Estimates, from a fitted model

Columns: ML-estimated room-temperature thermal conductivity [W/(m K)]; ML-estimated Vickers hardness [GPa]; ML-estimated incompressibility [GPa]
Zn₀.₉₄Mg₀.₀₆S 8.8, 2.2, 76
BaEu₆Ge₃B₆H₂O₂₆ 3.60, 10, 130
InSnTe3 0.56, 1.1, 29
CaCrH₄O₆ 2.20, 2.3, 39
HgGe₂Cl₅ 0.60, 0.57, 14
ScTaO₄ 5.1, 8, 200
Cd₂Ge₀.₉₃Si₀.₀₇ 4.50, 2.4, 60
Gd4MoS2O7 1.59, 5.9, 110